Pmmn Ag3Sn(100) on I-43d Cu15Si4(110); ML-r2SCAN+rVV10 (remark: this method failed a lab check); work per unit area to separate the interface into two free surfaces 2.22 J/m²
CsF(110) on top of TiC(100); ML-r2SCAN+rVV10 (remark: this method failed a lab check); work per unit area to separate the interface into two free surfaces 0.54 J/m²